Surrogate-model predictions

Pm-3m VIr3(100)/Pm-3m Cu3Au(100) interface by surrogate r²SCAN+rVV10 → work per unit area to separate the interface into two free surfaces 5.61 J/m²
P63/mmc Ti3AlC2(0001)/I41/amd YSi2(103) interface by surrogate r²SCAN+rVV10 → work per unit area to separate the interface into two free surfaces 3.46 J/m²